formula & symmetry & case & method & remark & result \\
\hline
C12H15NO5Ge & P21 & - & ML-HSE06 & - & predicted VBM–CBM gap 4.81 eV \\
Mg(OH)₂ bilayer & - & - & ML-r2SCAN+rVV10 & this method failed a lab check & W_sep 0.553 J m⁻² \\
Ru₃Cr on top of a-Al₂O₃ & - & - & ML-r2SCAN & a learned potential made the glass; this method failed a lab check & effective gate work function φ_m,eff 4.42 eV \\
pyrochlore Pt₂Nd₂O₇ & - & vacancy on the O sublattice & ML-r2SCAN+rVV10 with HSE06 band edges & further charges may be stable; 4f levels left out & (0/+1) defect level above the top of the valence band 0.94 eV \\